Values estimated by a neural network for possibly hypothetical materials (not first-principles results).

crystal & symmetry & system & theory & remark & result \\
\hline
Sr3ZnSe4 & P-43m & (210) surface, from the bulk band edges & ML-HSE06 & - & ionization energy 5.20 eV \\
WSi$_2$(101)/NbAs(103) interface & - & - & ML-r2SCAN+rVV10 & this method failed a lab check & work of separation 2.17 J/m² \\
K3PtF & Pm-3m & (310) surface, from the bulk band edges & ML-r2SCAN+rVV10 & - & ionization energy 2.54 eV \\
AsSI$_2$Cl & P-1, #2 & - & ML-r2SCAN+rVV10 & - & predicted band gap 1.31 eV \\
amorphous In34As20Se46 & - & - & ML-r2SCAN with HSE06's shift & a learned potential made the glass; this method failed a lab check & predicted Tauc gap 1.02 eV \\
Cr(110) deposited on KTaO$_3$(110) & - & - & ML-r2SCAN+rVV10 & this method failed a lab check & work of separation 1.86 J/m² \\
SnNb$_2$CP$_6$O$_{24}$ & R3, #146 & - & ML-r2SCANh & - & energy of formation -2.33 eV/atom \\
PbAs4O12 & R-3 & (11-26) surface & ML-r2SCAN & - & surface energy 0.81 J/m2 \\
Ni$_2$BiSe$_3$ & P-3m1, #164 & (01-12) surface plane & ML-r2SCAN & - & surface energy 0.43 J/m2 \\
NiFe$_4$ & Fmmm, #69 & (011) surface plane & ML-r2SCAN & - & work function 4.14 eV \\
Al$_2$Mg$_{25}$O$_{28}$ & R-3m, #166 & - & ML-HSE06 & - & predicted band gap 6.50 eV \\
Pt(110)/Al$_4$C$_3$(0001) interface & - & - & ML-r2SCAN+rVV10 & this method failed a lab check & work of separation 2.58 J/m² \\
Cu6AuGe2 & P-62m & - & ML-r2SCAN & - & plasma frequency 5.80 eV \\
In$_{0.1875}$Al$_{0.8125}$As$_{0.125}$Sb$_{0.875}$/In$_{0.5}$Al$_{0.5}$As$_{0.75}$Sb$_{0.25}$ heterojunction, strained to In$_{0.25}$Al$_{0.75}$Sb (001) & - & - & ML-HSE06 + SOC & this method failed a lab check & electron barrier from the first layer into the second -0.80 eV \\
S$_{0.41}$Sc$_{0.36}$Te$_{0.16}$Ga$_{0.07}$ glass & - & - & ML-r2SCAN+D3 & a learned potential made the glass & formation energy -1.35 eV/atom \\
Al$_3$GaP$_4$ & P-43m, #215 & point defect P$_{Al}$, under the most favorable growth conditions for the defect & ML-r2SCAN with HSE06 band edges & further charges may be stable & formation energy with Fermi level in mid gap 1.62 eV \\
CrBe$_3$Ti$_2$HfO$_{12}$ & P2/m, #10 & V$_{Hf}$ migration, ion charge: 1, path: the easiest & ML-HSE06 on a learned potential's paths & - & migration barrier 2.71 eV \\
InGaP$_2$(001) covered by ScCu$_2$Ga & - & - & ML-r2SCAN & - & interface energy -0.22 J/m² \\
Y$_3$Al$_5$O$_{12}$(110)/CaS(100) interface & - & - & ML-r2SCAN+rVV10 & this method failed a lab check & work of separation 1.22 J/m² \\
CrSrF$_5$ & C2/c, #15 & - & ML-r2SCAN+U and HSE06 & - & electronic permittivity 2.09 \\
β-Al$_{0.75}$In$_{0.5}$Ga$_{0.75}$O$_3$/β-Ga$_2$O$_3$ heterojunction, strained to β-Al$_{0.5}$Ga$_{1.5}$O$_3$ (010) & - & - & an ML model of a dielectric-dependent hybrid + SOC & this method failed a lab check & electron barrier from the first layer into the second 0.09 eV \\
LiSi$_2$P$_3$ & Cmc2$_1$, #36 & Si/Li site exchange, charge: 0 & ML-r2SCAN & - & energy to exchange two nearby atoms 2.21 eV \\
β-Co(100)/ZrSi$_2$(010) interface & - & - & ML-r2SCAN+rVV10 & this method failed a lab check & work of separation 4.37 J/m² \\
Hf$_{0.78}$Zr$_{0.13}$Al$_{0.09}$O$_{1.96}$ glass & - & - & ML-r2SCAN+rVV10 & a learned potential made the glass & formation energy -3.68 eV/atom \\
AlSb/In$_{0.25}$Al$_{0.125}$Ga$_{0.625}$As heterojunction, strained to GaSb (001) & - & - & ML-HSE06 + SOC & this method failed a lab check & electron barrier from the first layer into the second -1.15 eV \\
iridium & Fm-3m, #225 & dilute limit of Ru doping & ML-r2SCAN & - & heat of solution from its element -0.16 eV \\
Si0.125Ge0.875/Si0.40625Ge0.59375 on GaAs(001) & - & - & ML-HSE06 + SOC & this method failed a lab check & hole barrier from the first layer into the second 0.18 eV \\
Ag4Ho2Bi3 & C2/m & - & ML-r2SCAN & - & energy of formation -0.35 eV/atom \\
SnSi7C8 & Pmm2 & - & ML-r2SCAN & - & shear modulus 181 GPa \\
silicon tungsten lanthanum oxynitride glass (Si$_{0.73}$W$_{0.14}$La$_{0.13}$O$_{0.732}$N$_{0.895}$) & - & - & ML-r2SCAN with HSE06's shift & a learned potential made the glass; this method failed a lab check & predicted Tauc gap 3.77 eV \\
Zn$_3$K$_2$Sb$_3$ & P6$_3$/mcm, #193 & (21-30) surface plane & ML-r2SCAN+rVV10 & - & surface energy 0.43 J/m2 \\
manganese gallium selenide & P-42m, #111 & (210) surface plane & ML-r2SCAN+rVV10 & - & ionization energy 5.88 eV \\